Approximate values from a learned model for materials that may not exist (not simulated directly):

At the ML-r²SCAN level, Ca7Cu17O24 (Pm, No. 6) shows a distance to the next conduction band of its spin of 0.05 eV.